# Values estimated by a neural network (not calculations)

ML-PBEsol+U, on the structure from r²SCAN+U run on Ni3(PO4)2 (Cmce) finished: optical dielectric constant = 3.80
ML-r2SCAN meta-GGA run on lithium chloride (LiCl) (P6_3mc, #186) finished: high-frequency dielectric constant ε_∞ (r2SCAN) = 2.40
ML-HSE06, on the structure from r²SCAN0 run on K8HfZr3F24 (Amm2) finished: HSE06 electronic dielectric constant = 2.06
ML-r2SCAN meta-GGA run on CuAl3PN5 (C222_1, #20) finished: optical dielectric constant = 5.11
ML-r2SCAN meta-GGA run on Sn21Ge3P16 (R32) finished: high-frequency dielectric constant ε_∞ (r2SCAN) = 17.5
ML-r2SCAN meta-GGA run on La3O3TeCl (R3m, #160) finished: high-frequency dielectric constant ε_∞ (r2SCAN) = 5.48
ML-r²SCAN and r²SCAN+rVV10 run on lanthanum indium sulfide (La3InS6) (R-3, #148) finished: optical dielectric constant = 5.70
ML-HSE06 hybrid DFT run on Zn2GaSbO6 (R3) finished: optical dielectric constant = 4.00
ML-HSE06 hybrid DFT run on Ga2AlAsTe3 (Cm, #8) finished: optical dielectric constant = 9.1
ML-r2SCAN meta-GGA run on Si2N3 (R3, #146) finished: optical dielectric constant = 3.92
ML-r²SCAN+U and HSE06 run on NaGaW2O8 (C2/c) finished: optical dielectric constant = 3.81
ML-r²SCAN+U run on Ca2Mg4TiW2O14 (P21) finished: optical dielectric constant = 4.16
ML-HSE06 hybrid DFT run on Rb4Ru2SCl10 (I4/mmm, #139) finished: optical dielectric constant = 3.85
ML-r2SCAN meta-GGA run on silver beryllium aluminum selenide (AgBe2AlSe4) (I-42m, #121) finished: high-frequency dielectric constant ε_∞ (r2SCAN) = 6.06
ML-r²SCAN and HSE06 run on BaVIrS3O3 (P312) finished: optical dielectric constant = 5.83
ML-HSE06 hybrid DFT run on CuCa2Mn3O8 (P6mm) finished: optical dielectric constant = 5.43
ML-r2SCAN meta-GGA run on Zn4SeS3 (Pmn2_1, #31) finished: high-frequency dielectric constant ε_∞ (r2SCAN) = 5.63
ML-r2SCAN meta-GGA run on CaGaSiO4(OH) (P2_12_12_1, #19) finished: optical dielectric constant = 3.14
ML-r²SCANh run on copper tin oxide (CuSn2O5) (Cmcm, #63) finished: optical dielectric constant = 3.95
ML-r2SCAN meta-GGA run on Si7SnHg16Te32 (I-4, #82) finished: high-frequency dielectric constant ε_∞ (r2SCAN) = 11.5
ML-r2SCAN meta-GGA run on SrSn(PO4)2 (P-3, #147) finished: high-frequency dielectric constant ε_∞ (r2SCAN) = 2.83
ML-HSE06 hybrid DFT run on W2Si2O7 (P321, #150) finished: optical dielectric constant = 3.90
ML-r2SCAN meta-GGA run on Sm3TaO7 (C2221) finished: optical dielectric constant = 4.29
ML-r2SCAN meta-GGA run on Al3B3Au2N8 (Pmn2_1, #31) finished: optical dielectric constant = 6.18
ML-r²SCAN and HSE06 run on K3In4W2O20 (Pnna) finished: optical dielectric constant = 3.08
ML-r²SCAN+U and HSE06 run on Na2CeNiF8 (P-1) finished: optical dielectric constant = 2.40
ML-r2SCAN meta-GGA run on AgSbS2 (Fdd2, #43) finished: high-frequency dielectric constant ε_∞ (r2SCAN) = 11.8
ML-HSE06 hybrid DFT run on BaSb2F12 (C2, #5) finished: optical dielectric constant = 2.05
ML-r2SCAN meta-GGA run on magnesium tungsten selenide (MgW3Se4) (P-43n, #218) finished: high-frequency dielectric constant ε_∞ (r2SCAN) = 10.4
ML-HSE06 hybrid DFT run on Sn2As2O2Te3 (R-3) finished: optical dielectric constant = 15.0
ML-r2SCAN meta-GGA run on Mg3CdGe2S8 (P-1, #2) finished: high-frequency dielectric constant ε_∞ (r2SCAN) = 5.00
ML-r2SCAN meta-GGA run on Be2SiC2 (Ibca, #73) finished: optical dielectric constant = 7.24